Surrogate-model predictions

ML-estimated hybrid DFT (HSE06) gives the Ca_Hf–Be_Hf pair in monoclinic hafnium(IV) oxide (remark: shallow levels aren't counted) a donor ionization energy (+1/0) of 5.09 eV.